These calculated values have been blurred a little, so none is exact.

At the approximate r2SCAN meta-GGA level, the transition level ε(0/-) measured from the VBM for a silver–sulfur defect pair (Ag_Zn–S_O) in wurtzite zinc monoxide is 0.5 eV.
Q: What is the approximate r2SCAN meta-GGA migration energy (Em) for three-dimensional transport for diffusion of the Cl_O-Va_O complex in cubic MgO (magnesium monoxide) (Fm-3m, rock-salt, charge state +3)? A: about 2.47 eV.
Next is the ZrSSe/In2Se3-up vdW heterojunction (remark: this method failed a lab check: barrier for holes), where approximate r²SCAN+rVV10 with HSE06 band edges puts the valence band offset (In2Se3-up relative to ZrSSe) at about -0.32 eV.
[approximate dielectric-dependent hybrid with spin–orbit coupling] The valence band offset (β-Al0.25In0.25Ga1.5O3 relative to β-AlIn0.5Ga0.5O3) for β-Al0.25In0.25Ga1.5O3/β-AlIn0.5Ga0.5O3 on β-Ga2O3(−201) (remark: this method failed a lab check: barrier for holes) is -0.12 eV.
System: Ge on Si's site next to Ti on Si's site in β-Si3N4 (P63/m) (remark: Ge_Si–Ti_Si(-3) has rearranged away from the named sites; some electrons of Ge_Si–Ti_Si(-3) may be the host's own); functional: approximate HSE06 hybrid DFT; binding energy Eb for Ge_Si^{2-} + Ti_Si^{-} -> (Ge_Si–Ti_Si)^{3-} (positive if bound): 0.00 eV.
Density functional theory with approximate HSE06 hybrid DFT puts the binding energy Eb for Ge_Al^{3-} + Ti_Al^{-} -> (Ge_Al–Ti_Al)^{4-} (positive if bound) for a germanium–titanium defect pair (Ge_Al–Ti_Al) in corundum (aluminum(III) oxide) (remark: some electrons of Ge_Al(-3) may be the host's own) at -0.2 eV.
According to approximate HSE06 hybrid DFT, the interstitial site energy in the bulk-like region of In0.25Ga0.75As, referenced to the main interfacial site for H as an interstitial at the interface of In0.25Ga0.75As on GaAs(001) (1.56×10¹⁴ per cm²) equals about -0.06 eV.
In this work, the segregation energy from bulk GaAs for H_i at the In0.25Ga0.75As/GaAs(001) heterointerface (incorporated dose: 1.56x10^14 at/cm2) at the approximate HSE06 hybrid DFT level is -0.08 eV.
Entry for the interface of In0.5Ga0.5P grown on (001) GaAs: approximate HSE06 hybrid DFT conduction band offset (In0.5Ga0.5P relative to GaAs) = about 0.2 eV.
System: AlGaAs2(001) covered by TaRh3 (remark: this method failed its lab check); functional: approximate r²SCAN with HSE06 band edges; Ec − EF at the interface: about 0.78 eV.
Turning to N on O's site next to a vacancy of Y in cubic Y2O3 (Ia-3), the approximate HSE06 hybrid DFT metastable transition level ε(4+/3+) measured down from the CBM amounts to 4.3 eV.
Property: binding energy Eb for neutral pair from neutral constituents (positive if bound); system: a silicon–hydrogen defect pair (Si_Ga–H_i) in zinc-blende gallium monoarsenide; approximate HSE06 hybrid DFT value: about 1.42 eV.
Based on approximate HSE06 hybrid DFT, the binding energy Eb for neutral pair from neutral constituents (positive if bound) for a magnesium–yttrium defect pair (Mg_Hf–Y_Hf) in ferroelectric orthorhombic hafnium(IV) oxide (remark: the host may rearrange around Mg_Hf(0)) is estimated at about 0.8 eV.
For the vacancy formation energy of diffusion of the Ru_Ir-Va_Ir complex in cubic Ir (iridium) (Fm-3m, fcc), approximate r2SCAN meta-GGA yields about 1.5 eV.
